## orthorhombic V2As (Pnma)
ML-r2SCAN meta-GGA results
orientation-averaged linear expansion coefficient α(300 K): 10.1 ×10⁻⁶ K⁻¹